Machine-learning estimates, not calculations

a film of P63/mmc YCuO2 (10-10) on Immm K2PtS2 (011) was studied in ML-r2SCAN+rVV10, where its work of separation equals 0.6 J/m².

Within ML-r2SCAN+rVV10, Cmcm VB(010) on Pm-3m ErMg(110) is found to have a work of separation of 3.5 J/m².

a film of Cmce CoGe2 (201) on P-4m2 InGaP2 (112) [zincblende (110)] was studied in ML-r2SCAN+rVV10 (remark: this method failed a lab check: work of separation), where its work of separation equals 1.3 J/m².

Within ML-r2SCAN+rVV10, a film of P-3m1 Ge2Sb2Te5 (0001) on Cmcm KCuO2 (010) is found to have a work of separation of 0.2 J/m².

P63/mmc Be(0001) on Im-3m Mo(100) was studied in ML-r2SCAN+rVV10, where its work of separation equals 4.3 J/m².

Within ML-r2SCAN+rVV10, Pm-3m KZnF3(100) on P-4m2 HgCdTe2(001) [zincblende (100)] is found to have a work of separation of 0.4 J/m².

R-3m KLuS2(10-11) on P-3m1 CaMg2N2(0001) was studied in ML-r2SCAN+rVV10, where its work of separation equals 0.4 J/m².

Within ML-r2SCAN+rVV10, a film of F-43m CdS (110) on Fd-3m C (110) is found to have a work of separation of 1.1 J/m².